Estimates from a network trained on simulations:

- Pd5InI2 homobilayer: ML-r2SCAN+rVV10 (remark: this method failed a lab check) separation energy per unit area 0.408 J m⁻²
- monoclinic YTeI7 (space group P21/c, monoclinic): ML-r2SCAN+rVV10 predicted electronic band gap 1.88 eV
- amorphous In3S39Te58: ML-r2SCAN+rVV10 (remark: a learned potential made the glass) E-modulus 18.2 GPa
- β-In0.25Al0.75GaO3/β-Ga1.5Al0.5O3 heterojunction (substrate: β-Sc2O3(010)): an ML model of a dielectric-dependent hybrid+SOC (remark: this method failed a lab check) VBM of β-Al0.75In0.25GaO3 relative to β-Al0.5Ga1.5O3 -0.05 eV
- triclinic Mn7Se3S6(1-10) surface (space group P1, triclinic): ML-r²SCAN work function Φ 5.40 eV
- tetragonal Fe3Rh2Ir3 (space group P4/mmm, tetragonal): ML-r²SCAN plasma frequency ω_p 4.05 eV
- orthorhombic Sr7Mg6Zn3GaRu2 (space group Fmmm, orthorhombic): ML-r2SCAN+rVV10 predicted electronic band gap 0.00 eV
- TiIr3 (110) (Pm-3m) contact to FeP2 (001) (Pnnm): ML-r2SCAN+rVV10 with HSE06 band edges (remark: this method failed a lab check) Φ_Bn 0.76 eV